ML-DFT-r2SCAN predicts that a PbNi/a-HfSiO4 gate stack (remark: a learned potential made the glass) has a unrelaxed work of separation of 0.15 J/m².
ML-DFT-r2SCAN gives crystalline MoNi on amorphous HfO2 (remark: a learned potential made the glass) a unrelaxed work of separation of 2.63 J/m².
ML-DFT-r2SCAN gives a BaSb/a-Al2O3 gate stack (remark: a learned potential made the glass) a unrelaxed work of separation of 1.37 J/m².
ML-DFT-r2SCAN gives a crystalline Zr3WN4/a-Al2O3 gate stack (remark: a learned potential made the glass) a unrelaxed work of separation of 1.18 J/m².
ML-DFT-r2SCAN gives crystalline HfVN2 on amorphous Al2O3 with 7 O/nm² between them (remark: a learned potential made the glass) a unrelaxed work of separation of 3.63 J/m².
ML-DFT-r2SCAN predicts that an Os3Al/a-Al2O3 gate stack (remark: a learned potential made the glass) has a unrelaxed work of separation of 2.07 J/m².
ML-DFT-r2SCAN gives a Lu3Ga/a-Al2O3 gate stack (remark: a learned potential made the glass) a unrelaxed work of separation of 3.81 J/m².
ML-DFT-r2SCAN predicts that a Pt3Ag/a-HfO2 gate stack, with 7 interfacial O atoms per nm² (remark: a learned potential made the glass) has a unrelaxed work of separation of 2.31 J/m².